Estimated by a model fitted to DFT

According to ML-estimated DFT-HSE06, yttrium on the hafnium site neighboring sodium on the hafnium site (YHf–NaHf) in m-HfO2 (remark: shallow levels aren't counted) has a transition level above valence band (-2/-4) of 2.02 eV.
At the surrogate DFT-HSE06 level, As on Al's site next to P on Al's site in wurtzite AlN (P63mc) (remark: shallow levels aren't counted) shows a transition level above valence band (0/-2) of 4.88 eV.